Estimated by a model fitted to DFT

formula  space group  case  method  result
zinc-blende GaAs  -  one Mg atom in place of a host Ga atom adjacent to Al at a site normally held by Ga  ML-estimated HSE06  Fermi-level-dependent binding energy at the valence band's top -0.01 eV
wurtzite GaN  -  Zr substituting for Ga next to the S-on-N substitution  ML-estimated HSE06  binding energy (positive if they attract) (S_N(+1) + Zr_Ga(+1) → S_N–Zr_Ga(+2)) -0.73 eV
wurtzite AlN  -  Zn occupying one Al site as a nearest neighbour of substitutional Zr on the Al site  estimated HSE06  neutral binding energy 4.36 eV
HfO2  Pca21  substitutional W on the Hf site with the V_Hf defect as its nearest neighbour  ML-predicted HSE06  pair binding energy for a Fermi level at the host's own trapped hole's level 0.19 eV